Estimates, from a fitted model

For each compound: ML-estimated formation enthalpy [eV/atom]; ML-estimated atomic volume [Å³]
Pu3As4: -1.14 22.8
SrPuO3: -3.45 15.48
PuS2: -1.86 20.7
ThGe2: -0.62 22.9
UCuO4: -2.48 12.98
Th3Te4: -1.39 30.3
Ag3U: 0.03 20.0
Ni4USi: -0.48 13.40
In2Th: -0.42 27.0
NpK4O5: -2.39 17.87
Rh2URb2Se8F20: -2.04 18.15
Th2O3: -3.73 15.88
Zr2U: -0.01 23.3
U2SiK4O10: -2.96 16.34
Li8UK8: 0.02 43.4
PuGeO4: -2.75 12.73